{"compound": "monoclinic Mg2ZnO3", "space_group": "#9", "system": "temp. 300 K", "method": "ML-DFT-r2SCAN", "isotopically pure lattice thermal conductivity [W/mK]": 29.8}
{"compound": "orthorhombic Sr3CdSnSe10", "space_group": "#40", "method": "ML-r²SCAN+rVV10", "hole effective mass mp* [mₑ]": 2.01}